Estimated by a model fitted to DFT

Task: estimate the surrogate r²SCAN+rVV10 result for the TiGa$_3$(112)/ZrPtGe(101) interface.
Answer: work of separation W$_{sep}$ 2.78 J/m2